- Sr0.5Ca0.5SnO3/Sr0.5Pb0.5SnO3 on PbSn0.5Ti0.5O3(001): an ML model of a dielectric-dependent hybrid + SOC (remark: this method failed a lab check) valence band step from Sr0.5Pb0.5SnO3 to Sr0.5Ca0.5SnO3 -1.25 eV
- Pt2InGeSe8 (P2/m), neutral Se vacancy, Se-rich: ML-r2SCAN+D4 E_f 0.51 eV